Properties predicted by machine learning (not calculations).

Formula	Space group	System	Method	Remark	Result
In2CuAs2F9	P-1, No. 2	-	ML-HSE06 hybrid DFT	-	estimated VBM–CBM gap 2.7 eV
Ti6FeCo	Amm2, No. 38	neutral Ti vacancy (V_Ti), under titanium-rich conditions	ML-r2SCAN meta-GGA	-	energy of formation 1.8 eV
VNi3(001) deposited on KBiS2(11-20)	-	-	ML-r2SCAN+rVV10	this method failed a lab check	work of separation 2.4 J/m2
amorphous Sb48Sr32Y20 oxide	-	-	ML-HSE06 hybrid DFT	a learned potential made the glass	estimated electronic band gap taking tail states into account 4.1 eV
ZrCuSi	Pnma, No. 62	-	ML-r2SCAN meta-GGA	-	free-carrier plasma frequency 3.2 eV
a-SiO2–K2O (77.3 mol% SiO2, 22.7 mol% K2O)	-	-	ML-r2SCAN+rVV10	a learned potential made the glass	dens. 2.3 g/cm³
BiAlSbO6	P-43n, No. 218	-	ML-r2SCAN meta-GGA	-	ΔHf -1.8 eV atom⁻¹
β-Al0.75In0.5Ga0.75O3/β-Ga2O3 on β-In0.5Ga1.5O3(001)	-	-	an ML model of a dielectric-dependent hybrid + SOC	this method failed a lab check	conduction band offset Ec(β-Ga2O3) − Ec(β-Al0.75In0.5Ga0.75O3) -0.2 eV
Y3Ga2Bi21O40	I23, No. 197	-	ML-r2SCAN meta-GGA	-	estimated VBM–CBM gap 0.2 eV
lithium strontium phosphate (LiSrPO4)	P31c, No. 159	-	ML-r2SCAN meta-GGA	without LO-TO splitting	top zone-centre optical mode 1113 cm-1
(110)-oriented Na2MgSiSe4 surface	Pmn2_1, No. 31	-	ML-r2SCAN+rVV10	-	surface energy 0.3 J/m2
NaSbO3/LaAl0.5Ga0.5O3 interface, (001) orientation, at the in-plane lattice constant of LaScO3	-	-	an ML model of a dielectric-dependent hybrid + SOC	this method failed a lab check	conduction band offset Ec(LaAl0.5Ga0.5O3) − Ec(NaSbO3) 3.1 eV
ordered Sr1.5Ca1.5MgBe5As6	P-1, No. 2	-	ML-r2SCAN meta-GGA	-	ΔHf -0.8 eV atom⁻¹
TaPt3 in contact with Si(001)	-	-	ML-r2SCAN meta-GGA	-	interface energy E_int 0.2 J/m2
BaAgFeF7	P1	at 300 K	ML-r2SCAN+U	-	κL (isotopically pure) 1.0 W/m-K
NiGa on ZnS(001)	-	-	ML-r2SCAN meta-GGA	-	interface energy E_int 1.0 J/m2